Estimated by a model fitted to DFT

compound & symmetry & case & method & migration barrier [eV] \\
\hline
Ga2O3 & C2/m & Bi migration by the interstitial mechanism, β-phase, charge +3 & ML-predicted r²SCAN & 1.48 \\
ZrO2 (zirconium dioxide) & P2_1/c & migration of the hafnium interstitial, monoclinic, triply positive & ML-r²SCAN & 2.35 \\
NiSi (nickel monosilicide) & Pnma & tungsten–vacancy pair moving on the silicon sublattice, orthorhombic & estimated r²SCAN & 1.87 \\
WS2 (tungsten disulfide) & P6_3/mmc & migration of the phosphorus interstitial, bulk 2H, singly negative & estimated HSE06 & 1.09 \\
Al2O3 (aluminum oxide) & C2/m & arsenic–vacancy pair moving on the oxygen sublattice, θ-phase, singly positive & ML-estimated HSE06 & 2.78 \\
TiSi2 & Fddd & Zr migration by the vacancy mechanism, C54, on Si's site, paired with a vacancy of Si & ML-estimated r²SCAN & 1.53 \\
GaSb (gallium antimonide) & F-43m & migration of the nickel interstitial, zinc-blende, doubly positive & estimated HSE06 & 0.77 \\
SiC (silicon carbide) & P6_3mc & migration of the magnesium interstitial, 4H, doubly positive & ML-estimated HSE06 & 2.48 \\